Estimated by a model fitted to DFT

Calculations on the 1NN complex of Li at an interstitial site with a single Ca atom replacing In in bixbyite In2O3 (Ia-3) with ML-HSE06 yield a binding energy (positive if they attract) (between neutral defects) of 2.55 eV.
With surrogate HSE06, we obtain for the nearest-neighbour pair of substitutional Be on the Al site and a single Cu atom replacing Al in theta-Al2O3 (C2/m) a binding energy (positive if they attract) (Fermi level at mid-gap) of -0.24 eV.
Calculations on Ba on Zr's site next to Si on Zr's site in monoclinic ZrO2 (P21/c) with ML-estimated HSE06 yield a binding energy of the -2 complex of 1.19 eV.
With ML-estimated HSE06, we obtain for the Mg_Ga-Cr_i complex in wurtzite GaN a binding energy (positive if they attract) (between neutral defects) of 3.56 eV.
Calculations on a nearest-neighbor pair of a H atom at an interstitial site and Mn replacing a Hf atom in polar orthorhombic HfO2 with estimated HSE06 yield a defect-pair binding energy for Mn_Hf(-3) + H_i(-1) → Mn_Hf–H_i(-4) of -0.1 eV.
With surrogate HSE06, we obtain for scandium in place of one carbon atom beside sulfur on the silicon site in 4H-SiC (remark: shallow levels aren't counted) a transition level below conduction band (0/-1) of 0.41 eV.
With surrogate HSE06, we obtain for the C_In substitutional defect adjacent to Al at a site normally held by In in CuAu-I ordered InGaAs2 (P-4m2) (an ordered alloy) a binding energy, neutral complex from neutral partners of -0.05 eV.
With ML-r2SCAN, we obtain for the -4 state of B-site Be with an adjacent B vacancy in cubic BN a migration barrier of 2.96 eV.